## amorphous silicon-nitrogen (80 at.% Si and 20 at.% N, 2.424 g/cm3)
ML-r2SCAN meta-GGA results
remark: a learned potential made the glass
static relative permittivity: 15.8